According to ML-r2SCAN, a-ZrO₂ covered by crystalline LaRe (remark: a learned potential made the glass) has a unrelaxed work of separation of 3.8 J/m².
At the ML-HSE06 level, Wadsley–Roth Nb₉O₂₁(PO₄) (space group I-4, #82) shows an estimated band gap of 3.7 eV.